Al$_x$Ga$_{1-x}$Sb (x = 0.75)/Al$_x$Ga$_{1-x}$Sb (x = 0.4375) interface on GaSb(110) by ML-HSE06 + spin-orbit coupling (remark: this method failed a lab check) -> VBM of the first layer relative to the second layer -0.13 eV
In12Ga4SiBi4Mo6 (Pnnm) by ML-r2SCAN meta-GGA -> modulus of rigidity 44.8 GPa